Values estimated by a neural network (not first-principles results).

[ML-r2SCAN+U and HSE06] Pt3TeO8 (P1): n = 2.69
[ML-r²SCAN] YZr₂Mn₈SiB₂ (C2/c, no. 15): cell volume per atom = 14.2 A^3/atom